Machine-learning estimates, not calculations

With ML-predicted HSE06, we obtain for a complex of a B atom occupying a N site and Na substituting for B in bulk hexagonal BN (remark: shallow levels aren't counted) a transition level above valence band (-2/-3) of 5.39 eV.
Calculations on a nearest-neighbor pair of a Na_i interstitial and a vacant Si site in diamond cubic Si in Fd-3m with ML-HSE06 (remark: shallow levels aren't counted) yield a ε(-1/-2) above the valence band maximum of 1 eV.
With ML-HSE06, we obtain for the nearest-neighbour pair of a single Ni atom replacing Ti and Br at a site normally held by O in rutile TiO2 (remark: shallow levels aren't counted) a +3/+1 thermodynamic level (from VBM) of 0.51 eV.
With estimated HSE06, we obtain for a S_N substitution beside Li in place of one Si atom in beta-Si3N4 in P63/m (remark: shallow levels aren't counted) a -1/-2 ionization level above the VBM of 2.04 eV.
Calculations on the Zr_Ge-Cr_i pair in SiGe, ordered as zinc blende (the real alloy is random) with ML-predicted HSE06 (remark: shallow levels aren't counted) yield a +1/0 charge-state transition energy above the VBM of 0.82 eV.
Calculations on a single Zr atom replacing Al next to Na occupying one Al site in theta-Al2O3 in C2/m with surrogate HSE06 (remark: shallow levels aren't counted) yield a transition level above valence band (+1/0) of 0.83 eV.
Calculations on a complex of a single Se atom replacing O and a vacancy on the O sublattice at nearest-neighbour separation in hexagonal La2O3 with ML-estimated HSE06 (remark: shallow levels aren't counted) yield a transition level above valence band (+6/+4) of 0.62 eV.
Calculations on interstitial Mn next to interstitial N in monoclinic HfO2 with ML-HSE06 (remark: shallow levels aren't counted) yield a transition level above valence band (+7/+6) of 0.25 eV.
Calculations on Be on In's site next to Na on Ga's site in In0.5Ga0.5As, with In and Ga in alternate (001) planes (the real alloy is mostly random) with estimated HSE06 (remark: shallow levels aren't counted) yield a 0/-1 level, VBM-referenced of 0.12 eV.
With estimated HSE06, we obtain for a complex of Re in place of one In atom and Sn on the In site in bixbyite In2O3 (remark: shallow levels aren't counted) a location of ε(+4/+3) above the valence band edge of 1.59 eV.
Calculations on the Zr monovacancy and one Ga atom in place of a host Zr atom on neighbouring sites in m-ZrO2 with estimated HSE06 (remark: shallow levels aren't counted) yield a -1/-3 ionization level above the VBM of 2.08 eV.
With surrogate HSE06, we obtain for Zn at a Ge site beside an Au_Ge substitution in diamond-cubic Ge in Fd-3m (remark: shallow levels aren't counted) a -1/-2 level relative to the VBM of 0.29 eV.
Calculations on Si at a site normally held by C immediately neighbouring Bi on the C sublattice in diamond with estimated HSE06 (remark: shallow levels aren't counted) yield a +1/0 thermodynamic level (from VBM) of 3.25 eV.
With ML-predicted HSE06, we obtain for Si at a site normally held by Al directly beside the C-on-O substitution in rhombohedral LaAlO3 (remark: shallow levels aren't counted) an energy of the +1/0 transition above the valence band top of 2.77 eV.
With ML-HSE06, we obtain for a nearest-neighbor pair of Sc on the Si site and a Ge atom occupying a Si site in α-quartz SiO2 in P3221 (remark: shallow levels aren't counted) a +1/0 level, VBM-referenced of 0.36 eV.
With surrogate HSE06, we obtain for the C_Ga-Ni_i complex in wurtzite GaN in P63mc (remark: shallow levels aren't counted) a (+1/0) level measured from the valence band maximum of 3.05 eV.